RbNpS3 [Pm-3m, #221] by ML-r2SCAN+rVV10 → volume-normalized absorption cross section of a small nanosphere in water (700–1350 nm) 9.8 μm²/μm³
Er2Ga3AlSi4 [P-4m2, #115] by ML-r2SCAN → volume-normalized absorption cross section of a small nanosphere in water (700–1350 nm) 3.28 μm²/μm³
Sr2ScPt2 [P4/mbm, #127] by ML-r2SCAN → volume-normalized absorption cross section of a small nanosphere in water (700–1350 nm) 6.64 μm²/μm³
Cr15Ge4Te8S12 [I4/mmm, #139] by ML-r2SCAN → volume-normalized absorption cross section of a small nanosphere in water (700–1350 nm) 6.82 μm²/μm³
La3P2O [Pnma, #62] by ML-r2SCAN → volume-normalized absorption cross section of a small nanosphere in water (700–1350 nm) 10.9 μm²/μm³
GaCo13Pd5Pt5 [Pmm2, #25] by ML-r2SCAN → volume-normalized absorption cross section of a small nanosphere in water (700–1350 nm) 3.58 μm²/μm³
PtRhS3 [R-3m, #166] by ML-r2SCAN+rVV10 → volume-normalized absorption cross section of a small nanosphere in water (700–1350 nm) 6.31 μm²/μm³
La2Ag4Mg3Al [P-4m2, #115] by ML-r2SCAN → volume-normalized absorption cross section of a small nanosphere in water (700–1350 nm) 4.66 μm²/μm³
Sm4Mn4AlGa3 [Pmn2_1, #31] by ML-r2SCAN → volume-normalized absorption cross section of a small nanosphere in water (700–1350 nm) 4.82 μm²/μm³
SrIr3Zn2 [Cmcm] by ML-r2SCAN → volume-normalized absorption cross section of a small nanosphere in water (700–1350 nm) 4.35 μm²/μm³
La2RuYC [P4/mmm, #123] by ML-r2SCAN → volume-normalized absorption cross section of a small nanosphere in water (700–1350 nm) 5.97 μm²/μm³
IrGe2 [I4/mcm, #140] by ML-r2SCAN → volume-normalized absorption cross section of a small nanosphere in water (700–1350 nm) 5.55 μm²/μm³
Zr3PtAl3Cu2 [P-62m] by ML-r2SCAN → volume-normalized absorption cross section of a small nanosphere in water (700–1350 nm) 4.51 μm²/μm³
NaDy [Cmcm, #63] by ML-r2SCAN → volume-normalized absorption cross section of a small nanosphere in water (700–1350 nm) 6.17 μm²/μm³
HfYNiCu [Amm2, #38] by ML-r2SCAN → volume-normalized absorption cross section of a small nanosphere in water (700–1350 nm) 5.09 μm²/μm³
Ni4CuN [C2/c] by ML-r2SCAN → volume-normalized absorption cross section of a small nanosphere in water (700–1350 nm) 4.86 μm²/μm³
AlCr9Fe3Sb3As [P4/nmm, #129] by ML-r2SCAN → volume-normalized absorption cross section of a small nanosphere in water (700–1350 nm) 4.21 μm²/μm³
V3Zr2Sb3 [P6_3/mcm, #193] by ML-r2SCAN → volume-normalized absorption cross section of a small nanosphere in water (700–1350 nm) 4.72 μm²/μm³
ScAu2Sb [P4/mmm] by ML-r2SCAN → volume-normalized absorption cross section of a small nanosphere in water (700–1350 nm) 5.07 μm²/μm³
CaMn3Ir [P2_1/m, #11] by ML-r2SCAN → volume-normalized absorption cross section of a small nanosphere in water (700–1350 nm) 5.09 μm²/μm³
Ga8Ti [I4/mmm, #139] by ML-r2SCAN → volume-normalized absorption cross section of a small nanosphere in water (700–1350 nm) 1.80 μm²/μm³
La2Mg3AuGa4 [P-4m2, #115] by ML-r2SCAN → volume-normalized absorption cross section of a small nanosphere in water (700–1350 nm) 5.63 μm²/μm³
Ce3OsSi [Fmmm, #69] by ML-r2SCAN → volume-normalized absorption cross section of a small nanosphere in water (700–1350 nm) 4.28 μm²/μm³
SrAg2GaSn [Imm2] by ML-r2SCAN → volume-normalized absorption cross section of a small nanosphere in water (700–1350 nm) 7.02 μm²/μm³
LaMn12Ni3Ge3Ir4 [R3m, #160] by ML-r2SCAN → volume-normalized absorption cross section of a small nanosphere in water (700–1350 nm) 4.17 μm²/μm³
Ag4Zn7Ga [P-3m1, #164] by ML-r2SCAN → volume-normalized absorption cross section of a small nanosphere in water (700–1350 nm) 1.56 μm²/μm³
Ba2Rh3PdSb4 [P-4m2, #115] by ML-r2SCAN → volume-normalized absorption cross section of a small nanosphere in water (700–1350 nm) 7.98 μm²/μm³
PdPtZn4 [Pmma, #51] by ML-r2SCAN → volume-normalized absorption cross section of a small nanosphere in water (700–1350 nm) 2.93 μm²/μm³
Ca30Cu3Ag2O5 [P321, #150] by ML-r2SCAN+rVV10 → volume-normalized absorption cross section of a small nanosphere in water (700–1350 nm) 7.27 μm²/μm³
La2Ti2Au [Cmce, #64] by ML-r2SCAN → volume-normalized absorption cross section of a small nanosphere in water (700–1350 nm) 4.04 μm²/μm³
Ga3Ru4Al [Pmmm] by ML-r2SCAN → volume-normalized absorption cross section of a small nanosphere in water (700–1350 nm) 5.61 μm²/μm³
WTa3 [Fm-3m, #225] by ML-r2SCAN → volume-normalized absorption cross section of a small nanosphere in water (700–1350 nm) 5.37 μm²/μm³